Output of a DFT surrogate for possibly hypothetical materials (not simulated directly).

[ML-r²SCAN] Mg1 Sn3 Sr4 Y1 Zn4 (space group Cmcm): optical dielectric constant (real part, 633 nm) = 1.0
[ML-r²SCAN] Ag2 La3 N4 Ta2 (space group I4/mmm): optical dielectric constant (real part, 633 nm) = 0.8